Surrogate-model predictions (not calculations):

Crystal & Symmetry & Case & Theory & Surface energy [J/m2] \\
\hline
KRbCa2Tl2Cl8 & #8 & (110)-oriented surface & ML-r2SCAN+rVV10 & 0.29 \\